Estimates, from a fitted model

# ML-estimated linear thermal expansion coefficient [10⁻⁶/K]; ML-estimated highest phonon frequency [cm⁻¹]
TiS₂O₈ 12.3 1335
YMg₄B₃O₁₀ [Cm] 7.5 1345
LaCuS₃ 13.5 379
Gd2Te5S18 16.0 429
Zr3PbO8 7.7 713
Sr(HO)2 14.1 3942
Ta₀.₉₂B₀.₀₈ 6.6 385
Fe₂ZnCoO₅ 9.7 655
LaGe₁₃ 12.9 262
Li₀.₁₈Mg₀.₈₂ 29.6 302
BaSrAg₂Sb₂ 17.2 156
Hf₀.₃₇Ta₀.₆₃C₀.₉₄ 7.0 646
Ni₃B₇Cl₀.₃Br₀.₇O₁₃ 8.1 1296
K₅Sr₃Nb₂Cr₃F₃₀ 20.7 649
Mg2InCuS4 7.1 371
Ni3Sc 12.3 287
LuSbO₄ 7.1 781
Sr₄IrS₆ 13.8 353
NdYO₃ 9.3 607
Pb₀.₈₅Cd₀.₁₅Te 20.7 58.2
silver hydride [Fm-3m] 25.5 984
TiC₀.₀₄O₀.₉₆ 10.5 597
Zr0.81Cd0.19O2 7.9 759
Sm₀.₉₉Ca₀.₀₁ 12.7 120
Ni₀.₈₆Pt₀.₁₄ [Fm-3m] 12.3 286
Ti(CrSe₄)₂ [P2₁3] 11.8 338
Sr0.6Ba1.4TeF2 19.8 263
Fe₀.₉₅Ru₀.₀₅ 11.3 313
Rb3CoH5 27.2 1502
Y6Mn2Ga2SiO16 7.6 833
Al₄GeC₄ 7.4 858
Ir₀.₆₄Rh₀.₃₆ 7.1 216